Values estimated by a neural network (not simulated directly)

Task: estimate the ML-HSE06 result for C on P's site in Be2Sn2As3P (C2) (remark: further charges may be stable).
Answer: (0/-1) acceptor level below the conduction band 1.32 eV

Task: estimate the ML-HSE06 result for the point defect N_In in InZn2PN4 (I-4) (remark: further charges may be stable).
Answer: (0/-1) acceptor level below the conduction band 0.67 eV

Task: estimate the ML-r²SCAN with HSE06 band edges result for the point defect Al_Si in MgSr2BaSi2O8 (P-3m1) (remark: further charges may be stable).
Answer: (0/-1) acceptor level below the conduction band 5.60 eV

Task: estimate the ML-r²SCAN+rVV10 with HSE06 band edges result for the point defect Pb_Bi in BiScS3 (P2_1/m) (remark: further charges may be stable).
Answer: (0/-1) acceptor level below the conduction band 1.62 eV

Task: estimate the ML-HSE06 result for the point defect Se_i in BaGeTeSe6 (P312) (remark: further charges may be stable).
Answer: (0/-1) acceptor level below the conduction band 0.21 eV

Q: What does ML-HSE06 give for the point defect As_Te in GaBiTeO6 (P312) (remark: further charges may be stable)?
A: The (0/-1) acceptor level below the conduction band is 3.39 eV.

Task: estimate the ML-r²SCAN+rVV10 with HSE06 band edges result for the point defect Ga_Rb in Rb2Te3 (Immm) (remark: further charges may be stable).
Answer: (0/-1) acceptor level below the conduction band 0.12 eV

Task: estimate the ML-r²SCAN with HSE06 band edges result for the point defect V_Sn in Sn3HfO8 (P1) (remark: further charges may be stable).
Answer: (0/-1) acceptor level below the conduction band 1.64 eV

Task: estimate the ML-HSE06 result for the point defect Ni_Sn in SnSe (Pnma) (remark: further charges may be stable).
Answer: (0/-1) acceptor level below the conduction band 0.49 eV

Q: What does ML-r²SCAN+rVV10 with HSE06 band edges give for the point defect Ge_i in GeTe (R3m) (remark: further charges may be stable)?
A: The (0/-1) acceptor level below the conduction band is 0.22 eV.

Task: estimate the ML-r²SCAN with HSE06 band edges result for the point defect V_F in TlAsF6 (R-3m) (remark: further charges may be stable).
Answer: (0/-1) acceptor level below the conduction band 2.60 eV

Task: estimate the ML-HSE06 result for the point defect Sb_Sn in SnMgCu2Te4 (I-42m) (remark: further charges may be stable).
Answer: (0/-1) acceptor level below the conduction band 0.08 eV

Q: What does ML-DD-RSH-CAM give for the point defect Li_Zn in WZnN2 (P6_3/mmc) (remark: further charges may be stable)?
A: The (0/-1) acceptor level below the conduction band is 1.05 eV.

Q: What does ML-HSE06 give for the point defect Si_Al in Al2MgC2 (P-3m1) (remark: further charges may be stable)?
A: The (0/-1) acceptor level below the conduction band is 0.06 eV.

Task: estimate the ML-r²SCAN with HSE06 band edges result for the point defect V_O in Mo3Ca2O8 (P6_3mc) (remark: further charges may be stable).
Answer: (0/-1) acceptor level below the conduction band 0.27 eV

Task: estimate the ML-HSE06 result for the point defect V_Ga in PbGa2F8 (C2/m) (remark: further charges may be stable).
Answer: (0/-1) acceptor level below the conduction band 4.64 eV

Task: estimate the ML-r²SCAN with HSE06 band edges result for the point defect V_S in AgGaAlNaS4 (P2) (remark: further charges may be stable).
Answer: (0/-1) acceptor level below the conduction band 0.61 eV

Q: What does ML-r²SCAN with HSE06 band edges give for the point defect V_Te in Li2TeO4 (P2_1/c) (remark: further charges may be stable)?
A: The (0/-1) acceptor level below the conduction band is 1.91 eV.

Q: What does ML-HSE06 give for the point defect Cd_S in BeCd3S4 (P-43m) (remark: further charges may be stable)?
A: The (0/-1) acceptor level below the conduction band is 0.05 eV.

Task: estimate the ML-HSE06 result for the point defect Pb_Bi in Bi2Rh2NbSc (Pmn2_1) (remark: further charges may be stable).
Answer: (0/-1) acceptor level below the conduction band 0.94 eV

Q: What does ML-r²SCAN with HSE06 band edges give for the point defect H_i in CuCaSF (P4/nmm) (remark: further charges may be stable)?
A: The (0/-1) acceptor level below the conduction band is 1.41 eV.

Task: estimate the ML-HSE06 result for the point defect Nb_Zn in PtZnLa2O6 (P2_1/c) (remark: further charges may be stable).
Answer: (0/-1) acceptor level below the conduction band 0.63 eV

Task: estimate the ML-HSE06 result for the point defect B_C in Mg2C (Fm-3m) (remark: further charges may be stable).
Answer: (0/-1) acceptor level below the conduction band 0.78 eV

Q: What does ML-DD-RSH-CAM give for Li on Sr's site in Sr3Al2Sb2P2 (C2/c) (remark: further charges may be stable)?
A: The (0/-1) acceptor level below the conduction band is 1.44 eV.